Predictions of a model fitted to DFT for known or invented materials

## SiS (space group Pmna), neutral S vacancy defect, in the sulfur-rich limit
ML-DFT-r2SCAN results
formation energy: 2.59 eV

## Nb2Ni9Pd (space group P4/mmm), (001) surface
ML-DFT-r2SCAN results
surface energy: 2.18 J/m²

## Cu, dilute Ag impurity
ML-DFT-r2SCAN results
heat of solution from its element: 0.61 eV

## AgZn/germanium(111) Schottky contact
ML-r²SCAN with HSE06 band edges results
remark: this method failed a lab check
electron barrier: 0.68 eV

## Zn4SeS3 (space group P-43m)
ML-DFT-r2SCAN results
static dielectric constant: 8.9

## amorphous lanthanum phosphorus oxide (P/(La+P) = 0.21)
ML-r²SCAN+rVV10 results
remark: a learned potential made the glass
formation energy: -3.53 eV/atom

## Y2Sb2O (space group C2/m)
ML-HSE06 with spin-orbit coupling results
estimated band gap: 0.00 eV

## CaCdO2 (space group Pnma), vacancy-mediated Cd self-diffusion, ion charge: 3, path: the easiest
ML-r²SCAN on a learned potential's paths results
migration barrier: 1.17 eV

## BaDy2O4 (space group Pnma), (001) surface
ML-RPBE results
adsorption energy of C by RPBE: 4.56 eV

## cubic ceria(111)/orthorhombic Ba2ZnAs2(010) junction
ML-r²SCAN+rVV10 with HSE06 band edges results
valence offset (film less substrate): -2.77 eV

## Sc6Ir7Ga16 (space group Fm-3m), neutral Ga vacancy defect, in the gallium-rich limit
ML-DFT-r2SCAN results
formation energy: 0.76 eV

## orthorhombic SrSn(010)/chalcopyrite silver aluminum telluride (110) stack
ML-r²SCAN+rVV10 with HSE06 band edges results
remark: this method failed a lab check
electron barrier: 0.86 eV

## cadmium(0001) bonded to boron nitride (0001) (layered boron nitride type)
ML-r²SCAN+rVV10 results
remark: this method failed a lab check
work of separation: 0.37 J/m²

## Zn2GaFeBiIr5 (space group P4/mmm)
ML-DFT-r2SCAN results
estimated band gap: 0.00 eV

## AgLuMo2O8 (space group C2/m), temp. 300 K
ML-DFT-r2SCAN results
isotopically pure lattice thermal conductivity: 1.31 W/(m K)

## GeP2 (space group Pnma)
ML-r²SCAN and r²SCAN+rVV10 results
electronic permittivity: 9.9